# Machine-learning estimates for possibly hypothetical materials (not first-principles results)

When crystalline Ti3ScC4 on amorphous HfSiO4 is calculated with ML-r²SCAN (remark: a learned potential made the glass; this method failed a lab check), the metal gate effective work function is 3.8 eV.